Estimated by a model fitted to DFT

We ran surrogate HSE06 on a complex of Mg on the Sc sublattice and the Ta_Sc substitutional defect at nearest-neighbour separation in bixbyite Sc2O3 and found that its binding energy evaluated at the conduction band's bottom is -0.3 eV.

We ran ML-estimated HSE06 on the first-neighbour pair formed by interstitial C and C at a site normally held by Si in zircon-type HfSiO4 and found that its binding energy, neutral complex from neutral partners is 2.6 eV.

When the Ag_Hf-Ta_Hf pair in HfZrO4 (space group Pc) (an ordered alloy) is calculated with ML-predicted HSE06, the reaction energy gain for Ag_Hf(0) + Ta_Hf(+1) → Ag_Hf–Ta_Hf(+1) is 0.23 eV.

We ran estimated HSE06 on Ge on Al's site next to Nb on Al's site in α-Al2O3 (space group R-3c) and found that its binding energy of the pair in charge state -2 is 0.5 eV.

We ran ML-estimated HSE06 on Se substituting for Si and the N_i defect on neighbouring sites in 4H-SiC (space group P63mc) and found that its binding energy associated with Se_Si(+1) + N_i(0) → Se_Si–N_i(+1) is 1.73 eV.

We ran ML-HSE06 on the Na_i defect as a nearest neighbour of Sr at a site normally held by Si in silicon and found that its equilibrium binding energy at the conduction band's bottom is 1.12 eV.

We ran ML-estimated HSE06 on a nearest-neighbor pair of an extra, interstitial K atom and Ta on the In site in bixbyite In2O3 and found that its binding energy evaluated at the conduction band's bottom is -0.61 eV.

When Bi at a C site next to Sn substituting for C in diamond is calculated with surrogate HSE06, the binding energy (positive if they attract) (Bi_C(+1) + Sn_C(0) → Bi_C–Sn_C(+1)) is -1.93 eV.

We ran ML-estimated HSE06 on a nearest-neighbor pair of Ti at a Mo site and substitutional Ti on the Mo sublattice in 2H-MoS2 (space group P63/mmc) and found that its neutral complex dissociation energy is 0.12 eV.

When the nearest-neighbour pair of the N interstitial and the C-on-Ge substitution in zinc-blende SiGe (an ordered alloy) is calculated with ML-HSE06, the fixed-charge binding energy (q = +1) is 0.93 eV.

When a nearest-neighbor pair of W on the Hf site and a W atom occupying a Hf site in monoclinic HfO2 is calculated with surrogate HSE06, the binding energy of the +2 complex is 0.09 eV.

We ran estimated HSE06 on a Be atom at an interstitial site paired with a N interstitial in wurtzite GaN and found that its charge-neutral pair binding energy is 3.25 eV.

When Be on Si's site next to Re on Si's site in β-Si3N4 (space group P63/m) is calculated with surrogate HSE06, the binding energy for Be_Si(-2) + Re_Si(+1) → Be_Si–Re_Si(-1) is 1.53 eV.

We ran ML-HSE06 on C substituting for Ga as a nearest neighbour of Re on the Ga sublattice in β-Ga2O3 and found that its binding energy (positive if they attract) (C_Ga(+1) + Re_Ga(+2) → C_Ga–Re_Ga(+3)) is 0.15 eV.

We ran estimated HSE06 on the first-neighbour pair formed by a vacancy left by a missing Ge atom and interstitial N in germanium and found that its neutral complex dissociation energy is 2.3 eV.

When phosphorus on the indium site paired with antimony replacing a gallium atom in CuAu-I ordered InGaAs2 (space group P-4m2) (an ordered alloy) is calculated with ML-estimated HSE06, the binding energy of the neutral pair is 0.36 eV.

We ran ML-HSE06 on Te occupying one O site paired with the Fe interstitial at nearest-neighbour distance in crystalline InGaZnO4, with Ga and Zn ordered in rows and found that its binding energy at E_F = mid-gap is 0.38 eV.

We ran ML-predicted HSE06 on Sc at a site normally held by Be and one H atom in an interstitial position side by side in wurtzite BeO (space group P63mc) and found that its binding energy (positive if they attract) (Sc_Be(+1) + H_i(-1) → Sc_Be–H_i(0)) is 2.04 eV.

When a nearest-neighbor pair of interstitial hydrogen and interstitial iron in zinc-blende GaAs is calculated with estimated HSE06, the binding energy of the neutral pair is 1.34 eV.

We ran ML-HSE06 on Zn on Y's site next to interstitial Li in cubic Y2O3 (space group Ia-3) and found that its binding energy (positive if they attract) (Fermi level at the conduction band's bottom) is 1.24 eV.

When C on S's site next to Sc on W's site in 2H-WS2 is calculated with ML-predicted HSE06, the binding energy for C_S(-1) + Sc_W(-1) → C_S–Sc_W(-2) is 0.05 eV.

We ran surrogate HSE06 on a nearest-neighbor pair of P at an Al site and P on the Al site in wurtzite AlN and found that its binding energy for P_Al(-2) + P_Al(0) → P_Al–P_Al(-2) is 1.39 eV.

When the 1NN complex of the N_O substitutional defect with the Sr_Sn substitutional defect in rutile SnO2 is calculated with surrogate HSE06, the binding energy (Fermi level at the valence band's top) is 2.74 eV.

When Be on Si's site next to interstitial Be in alpha-quartz SiO2 (space group P3221) is calculated with estimated HSE06, the binding energy (Fermi level at the conduction band's bottom) is 0.89 eV.

We ran ML-estimated HSE06 on the Li_Ca-S_F pair in fluorite CaF2 and found that its binding energy for E_F pinned at mid-gap is 0.81 eV.

We ran ML-predicted HSE06 on the Zn_B-Mn_i complex in h-BN and found that its binding energy of the 0 complex is 2 eV.

We ran ML-estimated HSE06 on the first-neighbour pair formed by Cu at a site normally held by Zr and Ga on the Zr sublattice in monoclinic ZrO2 and found that its binding energy with pair and constituents neutral is 1.16 eV.

We ran ML-predicted HSE06 on Ga replacing a Cd atom beside Fe substituting for Cd in zinc-blende CdTe and found that its complex binding energy with E_F at mid-gap is 0.09 eV.

We ran ML-predicted HSE06 on a complex of Cu replacing a Ce atom and a Mn interstitial in fluorite CeO2 and found that its binding energy for all-neutral constituents is 5.62 eV.

When Ta occupying one La site and one N atom in place of a host O atom side by side in hexagonal La2O3 (space group P-3m1) is calculated with estimated HSE06, the association energy for N_O(-1) + Ta_La(-2) → N_O–Ta_La(-3) is 0.25 eV.

We ran ML-predicted HSE06 on an extra, interstitial H atom beside a F_S substitution in zinc-blende ZnS and found that its binding energy of the complex formed via F_S(+1) + H_i(-1) → F_S–H_i(0) is 1.81 eV.

We ran ML-estimated HSE06 on the Lu_Sn-S_O complex in alpha-SnO and found that its fixed-charge binding energy (q = -1) is -0.06 eV.